## face-centered cubic Pt, isolated Mo solute atom
ML-r2SCAN results
E$_{sol}$ relative to the pure solute element: -1.8 eV